Estimated by a model fitted to DFT

{"formula": "wurtzite GaN", "sg": "P63mc", "case": "Be on Ga's site next to Ti on Ga's site", "xc": "estimated HSE06", "binding energy (positive if they attract) (Fermi level at the conduction band's bottom) [eV]": 0.25}
{"formula": "monoclinic HfO2", "sg": "P21/c", "case": "Li on Hf's site next to interstitial Mn", "xc": "surrogate HSE06", "binding energy (positive if they attract) (Li_Hf(-3) + Mn_i(-1) → Li_Hf–Mn_i(-4)) [eV]": -0.12}
{"formula": "α-Al₂O₃", "sg": "R3̄c, no. 167", "case": "S–F defect pair (S_O–Fᵢ)", "xc": "ML-HSE06", "binding energy (positive if they attract) (S_O(+2) + F_i(+1) → S_O–F_i(+3)) [eV]": 2.77}
{"formula": "zincblende CdTe", "sg": "F4̄3m, no. 216", "case": "Mo–P defect pair (Mo_Cd–P_Te)", "xc": "ML-HSE06", "binding energy (positive if they attract) (Fermi level at the valence band's top) [eV]": 0.27}
{"formula": "wurtzite AlN", "sg": "P63mc", "case": "Li on Al's site next to P on Al's site", "xc": "surrogate HSE06", "binding energy (positive if they attract) (Fermi level at mid-gap) [eV]": 2.38}
{"formula": "bixbyite In₂O₃", "case": "B–K defect pair (B_In–Kᵢ)", "xc": "ML-HSE06", "binding energy (positive if they attract) (Fermi level at the conduction band's bottom) [eV]": 0.54}
{"formula": "zincblende SiGe", "sg": "F4̄3m, no. 216", "case": "B–In defect pair (B_Si–In_Si), ordered mixed crystal", "xc": "estimated HSE06", "binding energy (positive if they attract) (B_Si(-1) + In_Si(-1) → B_Si–In_Si(-2)) [eV]": -0.18}
{"formula": "α-quartz SiO2", "sg": "P3221", "case": "interstitial F next to interstitial Li", "xc": "ML-HSE06", "binding energy (positive if they attract) (Fermi level at mid-gap) [eV]": 1.49}
{"formula": "4H-SiC", "case": "Si–Cr defect pair (Si_C–Crᵢ)", "xc": "ML-HSE06", "binding energy (positive if they attract) (Si_C(0) + Cr_i(+2) → Si_C–Cr_i(+2)) [eV]": 1.11}
{"formula": "zincblende GaAs", "sg": "F4̄3m, no. 216", "case": "C–Si defect pair (C_Ga–Si_Ga)", "xc": "estimated HSE06", "binding energy (positive if they attract) (Fermi level at the conduction band's bottom) [eV]": 0.48}
{"formula": "beta-Ga₂O₃", "sg": "C2/m, no. 12", "case": "Hf–Sc defect pair (Hf_Ga–Sc_Ga)", "xc": "estimated HSE06", "binding energy (positive if they attract) (Fermi level at mid-gap) [eV]": 0.09}
{"formula": "ZrHfO₄", "sg": "Pc, no. 7", "case": "N–F defect pair (N_O–Fᵢ), ordered mixed crystal", "xc": "ML-HSE06", "binding energy (positive if they attract) (Fermi level at mid-gap) [eV]": 0.01}